Estimates, from a fitted model

Each compound, then its ML-estimated Debye temperature [kelvins]
PdGdC, 280
Si4Au17, 150
BiAsH5NO5, 280
Ca0.01Zr0.1ScSn0.9O2, 370
YTiPd2, 210
AgCd2AlSe4, 190
TmGaCu, 300
Zr5Ge2.17Ir0.83, 320
BiCo (P63/mmc), 250
Ag0.2Au0.04Ni0.06Al0.7, 370
Mn8La3Sr3O20, 460
Ni4AuLu, 310
SrCo5Sb3, 280
Fe4La3Si13, 500
CdSbS, 190
Sm2Si3Rh (P-62c), 370
Au0.99Fe0.01, 160
CeC6S8F5 (P-1, No. 2), 190
Mn3Ge7, 380
AlTa3C, 330
Nd0.31Zr1.69Sb, 270
V3Sr2O10, 410
Fe2Si3, 700
YAg2As2 (I4/mmm), 240
ScP2, 520
PtRu4O12, 500
Ag2SrGeSe4, 180
CaNi2Sb2, 250
NbCZr, 370
Gd3Ni4, 220
RbInS1.96O0.04, 190
EuRhIn1.8Pb0.2, 200